| Formula | Symmetry | Case | Method | Remark | Result |
|---|---|---|---|---|---|
| Ca7Al10Sb9Ir23Pd3 | I-4m2 | - | ML-r2SCAN | - | estimated band gap 0.0 eV |
| Cd3BeSe4 | P-43m | scandium atom occupying a cadmium lattice site | an ML model of the study of a defect (r2SCAN+rVV10, against HSE06's band edges, with one trapped carrier's self-interaction removed) | further charges may be stable | defect's formation energy in mid-gap, under the growth that favours it 0.4 eV |
| 94Ga2O3–6Al2O3 glass (mol%) | - | - | ML-r2SCAN | a learned potential made the glass | static dielectric constant 11 |
| 27.4In2O3–43.3SnO2–29.3ZnO glass (mol%) | - | - | ML-r2SCAN+rVV10 | a learned potential made the glass | density 6.6 g/cm³ |
| interface between NiAl(110) and WO3(001) (monoclinic tungsten trioxide structure) | - | - | ML-r2SCAN+rVV10 with HSE06 band edges | - | electron barrier 0.1 eV |
| cubic ZnS(110)/cubic AgCl(110) heterostructure | - | - | ML-r2SCAN+rVV10 with HSE06 band edges | - | valence offset (film less substrate) 0.3 eV |
| TlGdP2S7 | P21/c | (100) facet, from the bulk band edges | ML-r2SCAN+rVV10 | - | ionization potential 6.2 eV |
| SrCaAuCu | R3m | - | ML-r2SCAN+rVV10 | - | plasma frequency 4.3 eV |
| In0.3125Ga0.6875As0.25Sb0.75/In0.375Al0.4375Ga0.1875Sb heterojunction grown on InAs(001) | - | - | ML-HSE06 with spin–orbit coupling | this method failed a lab check | hole barrier from the first layer into the second 0.0 eV |
| TlCuPuSe3 | Cmcm | - | ML-r2SCAN | - | static dielectric constant 23 |
| Nb3Ru | Pmmn | - | ML-r2SCAN | - | shear modulus 81 GPa |
| DyRuAsO | P4/nmm | (101) surface | ML-r2SCAN | - | surface energy 1.5 J/m² |
| Hf2Ge3Te2P6Ru6 | R3m | - | ML-r2SCAN+rVV10 | - | estimated band gap 0.0 eV |
| C5H12ClNO | P21/c | - | ML-r2SCAN+rVV10 | - | formation energy -0.3 eV per atom |
| Al7GaN8 | Cm | - | ML-HSE06 | - | electronic permittivity 4.2 |
| Mg2PdCd2 | I4/mmm | - | ML-r2SCAN | - | estimated band gap 0.0 eV |
| spinel ZnAl2S4 | - | cobalt atom occupying a zinc lattice site | ML-HSE06 | further charges may be stable | transition level above valence band (0/-1) 2.7 eV |
| C28H10F10 | P-1 | - | ML-HSE06 | - | estimated band gap 3.1 eV |
| interface between Au(111) and ZnGa2O4(001) (spinel structure) | - | - | ML-r2SCAN+rVV10 with HSE06 band edges | - | electron barrier 1.7 eV |
| interface between Mo(110) and CaO(110) (rock salt structure) | - | - | ML-r2SCAN+rVV10 with HSE06 band edges | - | electron barrier 1.5 eV |
| Sc2MnPd9 | P3m1 | - | ML-r2SCAN | - | plasma frequency 3.5 eV |
| orthorhombic BaPbO3(001)/monoclinic MgWO4(110) heterostructure | - | - | ML-r2SCAN+rVV10 with HSE06 band edges | - | valence offset (film less substrate) 0.9 eV |
| NaLi2Mg6Tl3Te12 | P1 | - | ML-r2SCAN+rVV10 | - | bulk modulus 30 GPa |
| Ir3Rh4Si | R-3m | (11-23) surface | ML-r2SCAN | - | surface energy 2.2 J/m² |